Formula & Symmetry & Functional & Remark & Result \\
\hline
Be3 Cd3 Hg1 Mg1 Te8(011) surface & P1̄, #2 & ML-r2SCAN+rVV10 & - & ionization potential (IP) 5.6 eV \\
Cu1 S6 Ti3 & R3̄, #148 & ML-hybrid DFT (HSE06) & - & predicted band-gap energy 0.0 eV \\
amorphous Ti₀.₅₆La₀.₄₄O₀.₈₅N₀.₆₂ & - & ML-r2SCAN+rVV10 & a learned potential made the glass & tensile modulus 105 GPa \\
Ge1 S2 Se3 Y6 & C2/m, #12 & ML-DFT (r2SCAN) & - & elastic shear modulus 51 GPa \\
Co1 O32 Pd23 Rb8(100) surface & Imm2, #44 & ML-DFT (r2SCAN) & - & WF 2.9 eV \\
Cr2 Na2 Np1 S6 & C2/m, #12 & ML-HSEsol & - & high-frequency relative permittivity 5.8 \\
ScZr3C & Pm & ML-DFT (r2SCAN) & - & E_form -0.4 eV per atom \\
GaFeGe2Mo2O12 & P42nm & ML-r2SCAN+U and HSE06 & - & static dielectric constant 24 \\
Pd5 S1 Se4 Ti5 & P4/n, #85 & ML-DFT (r2SCAN) & - & elastic shear modulus 36 GPa \\
Cu2 Se1 Te1 & I4̄2d, #122 & ML-DFT (r2SCAN) & - & predicted band-gap energy 0.0 eV \\
Bi1 Cs1 O2 & Pnnm, #58 & ML-hybrid DFT (HSE06) & - & predicted band-gap energy 3.7 eV \\
amorphous HfO₂-Al₂O₃-ZrO₂ (molar ratio 69.1:23.5:7.4) & - & ML-r2SCAN+rVV10 & a learned potential made the glass & E_form -3.6 eV per atom \\
Ca1 Ge1 Mo8 O23(101̄1) surface & R3m, #160 & ML-DFT (r2SCAN) & - & γ_surf 0.7 J m-2 \\
Cu15 Hf3 Ni2 Pt2 Zn3 & P4/mmm, #123 & ML-DFT (r2SCAN) & - & E_form -0.2 eV per atom \\
Be1 Si1 Zr2 & Amm2, #38 & ML-DFT (r2SCAN) & - & plasma energy 3.9 eV \\
Au1 Co1 Ni2 Sc4(0001) surface & R3̄m, #166 & ML-DFT (r2SCAN) & - & γ_surf 1.5 J m-2 \\